Estimated by a model fitted to DFT

ML-predicted r2SCAN run on Si3N4, substitutional Br on the N sublattice diffusing with a N vacancy with charge +1, β-phase finished: migration barrier = 4.93 eV
ML-estimated HSE06 run on ordered zinc blende Si0.5Ge0.5 (F-43m, cubic), interstitial vanadium diffusion, net charge 0 finished: migration barrier = 1.47 eV
surrogate r2SCAN run on 3C-SiC, Ca in interstitial configuration in the +2 charge state finished: long-range migration barrier = 2.27 eV
estimated HSE06 run on ZnO (P63mc), interstitial carbon diffusion, wurtzite, charge 0 finished: kinetic barrier to long-range diffusion = 1.6 eV
surrogate r2SCAN run on GeO2 (P42/mnm), Ga migration by the interstitial mechanism, rutile, charge +1 finished: migration energy = 0.55 eV
ML-predicted r2SCAN run on CdTe (F-43m), interstitial N diffusion, zinc-blende, charge 0 finished: migration barrier = 0.84 eV
surrogate HSE06 run on Cu2O (Pn-3m), interstitial B diffusion, cuprite, charge +3 finished: migration barrier = 0.92 eV
ML-r2SCAN run on β-Ga2O3, interstitially diffusing Mo in the +3 charge state finished: activation energy for migration = 1.41 eV
ML-r2SCAN run on ZnSe, P_Zn-V_Zn pair in charge state +1, zinc-blende finished: energy barrier for diffusion (excluding formation) = 2.34 eV
ML-r2SCAN run on CaF2 (Fm-3m), migration of interstitial sulfur, fluorite-type, charge +2 finished: migration energy = 1.47 eV
ML-HSE06 run on zinc-blende ZnTe, 0 state of Ta_Zn bound to a nearest-neighbour Zn vacancy finished: rate-limiting migration barrier = 1.6 eV
ML-estimated r2SCAN run on Al2O3 (R-3c), interstitial Si atoms with charge +2, corundum finished: energy barrier for diffusion (excluding formation) = 2.61 eV